Machine-learning estimates, not calculations

Within ML-estimated HSE06, H_i-Mn_i in CuAu-I ordered InGaAs2 (space group P-4m2) (an ordered alloy) is found to have a binding energy Eb (neutral defects, positive if bound) of 0.44 eV. Si_Y-K_i in cubic yttrium oxide was studied in estimated HSE06, where its binding energy Eb ((Si_Y–K_i)^{2+} formed from Si_Y^{+} + K_i^{+}, positive if bound) equals 0.41 eV. Ca_Sn-Mn_Sn in cassiterite (tin dioxide) was studied in ML-HSE06, where its binding energy Eb (Fermi energy at the valence band edge, positive if bound) equals 0.6 eV. The complex formed by substitutional N on the O site and the vanadium interstitial in rutile germanium dioxide was studied in ML-predicted HSE06, where its binding energy Eb (Fermi energy at the conduction band edge, positive if bound) equals 0.97 eV.